monoclinic Br8CuFr2Hg2 (C2/m) / ML-r²SCAN+rVV10 / E(lowest non-FM order) − E(FM): -3 meV per magnetic atom
Mn2O5Ga (Pbam) / ML-r2SCAN meta-GGA / E(lowest non-FM order) − E(FM): -31 meV per magnetic atom